Machine-learning estimates, not calculations

Within ML-estimated r2SCAN+rVV10, AlB2-type ThNi<sub>2</sub> (10-11) covered by orthorhombic Pd<sub>2</sub>B (101) is found to have a separation work of 3.3 J m⁻². Within ML-estimated r2SCAN+rVV10, orthorhombic PtSi (101) covered by cubic Laves phase LuIr<sub>2</sub> (110) is found to have a separation work of 3.86 J m⁻². Within ML-estimated r2SCAN+rVV10, tetragonal MoSi<sub>2</sub> (110) covered by cubic Ba<sub>3</sub>SnO (100) is found to have a separation work of 1.72 J m⁻². Within ML-estimated r2SCAN+rVV10, tetragonal Y<sub>2</sub>BiO<sub>2</sub> (103) covered by orthorhombic PtGe<sub>2</sub> (110) is found to have a separation work of 1.09 J m⁻². Within ML-estimated r2SCAN+rVV10, cubic Co<sub>2</sub>MnSi (111) covered by tetragonal Ta<sub>2</sub>Se (001) is found to have a separation work of 1.68 J m⁻². Cmcm LaRh(010) on Pm-3m NbRh3(100) was studied in ML-estimated r2SCAN+rVV10, where its separation work equals 2.93 J m⁻². Within ML-estimated r2SCAN+rVV10, bcc Cs (110) covered by hexagonal Nb<sub>4</sub>AlC<sub>3</sub> (0001) is found to have a separation work of 0.87 J m⁻². Within ML-estimated r2SCAN+rVV10, orthorhombic Ca<sub>3</sub>SiO (100) covered by hexagonal Pr (0001) (remark: this method failed a lab check: work of separation) is found to have a separation work of 1.08 J m⁻².